Estimates for ideal, clean interfaces

Task: estimate the ML-r²SCAN+rVV10 result for cubic Nb(110) deposited on rhombohedral RbLaS2(10-14) (remark: this method failed a lab check: work of separation).
Answer: work of separation per unit area 1.2 J/m^2

Task: estimate the ML-r²SCAN+rVV10 result for Pmmn Cu3Sn(100) on Pm-3m Pd3Sn(111).
Answer: work of separation per unit area 2.89 J/m^2

Task: estimate the ML-r²SCAN+rVV10 result for hexagonal SrIn2P2(10-10) deposited on tetragonal InGaP2(100) [zincblende (110)].
Answer: work of separation per unit area 0.83 J/m^2

Task: estimate the ML-r²SCAN+rVV10 result for tetragonal InBi(102) deposited on hexagonal MoS2(0001) (remark: this method failed a lab check: work of separation).
Answer: work of separation per unit area 0.27 J/m^2

Q: What does ML-r²SCAN+rVV10 give for tetragonal MnPt(110) deposited on orthorhombic Ti9Se2(100)?
A: The work of separation per unit area is 4.01 J/m^2.

Task: estimate the ML-r²SCAN+rVV10 result for orthorhombic Fe3Al2Si4(010) deposited on cubic Na(110).
Answer: work of separation per unit area 1.34 J/m^2

Q: What does ML-r²SCAN+rVV10 give for P6/mmm LaZn5(11-21) on Pm-3m SrTl(111)?
A: The work of separation per unit area is 1.64 J/m^2.

Task: estimate the ML-r²SCAN+rVV10 result for cubic HfN(100) deposited on orthorhombic Zr2Se(010).
Answer: work of separation per unit area 2.1 J/m^2

Q: What does ML-r²SCAN+rVV10 give for hexagonal AuSn(10-11) deposited on cubic PbS(100) (remark: this method failed a lab check: work of separation)?
A: The work of separation per unit area is 0.76 J/m^2.

Task: estimate the ML-r²SCAN+rVV10 result for cubic HfW2(100) deposited on cubic MgAg(100).
Answer: work of separation per unit area 3.34 J/m^2

Q: What does ML-r²SCAN+rVV10 give for orthorhombic LaScO3(001) deposited on orthorhombic LaLuO3(100)?
A: The work of separation per unit area is 2.69 J/m^2.

Task: estimate the ML-r²SCAN+rVV10 result for P63/mmc Ti2AlN(10-10) on Pm-3m LaZn(110).
Answer: work of separation per unit area 1.65 J/m^2